{"formula": "LaAu5Si", "sg": "#119", "xc": "ML-r2SCAN meta-GGA", "spectral width of the hyperbolic regime [eV]": 0.000}
{"formula": "Er2PdAs2", "sg": "#81", "xc": "ML-r2SCAN+rVV10", "spectral width of the hyperbolic regime [eV]": 0.000}